Estimates, from a fitted model

# ML-estimated polycrystalline Young's modulus [gigapascals]; ML-estimated incompressibility [gigapascals]; ML-estimated thermal conductivity [W/(m K)]
V0.49Nb0.51C = 484 291 35.5
TaNbCr2Se8 (space group P42/mnm, tetragonal) = 72 50.1 2.01
Mg3Ta0.3Nb1.2Bi0.49Te0.01 (space group P-3m1, trigonal) = 103 74 4.47
YFe11Mo2 = 199 153 7.5
Ge0.25Pb0.75O2 = 153 166 8.0
Mo7C3 = 371 314 24.6
Nb0.9C0.1N0.98 = 435 310 24.1
WO = 299 268 25.3
Cr0.94Mn0.06N0.97 = 417 260 13.0
NbMo5 (space group C2/m) = 305 245 121
LiCuAsO4 = 107 71 3.80
HfNbTaCaVC5 = 363 219 12.7
Nb0.3168Hf0.0132Fe0.22Al0.45 = 244 168 7.2
BaFeGe (space group P-6m2, hexagonal) = 48.1 36.1 2.17
Zr3Nb2C3N2 = 438 257 25.7
BNi19 = 221 204 82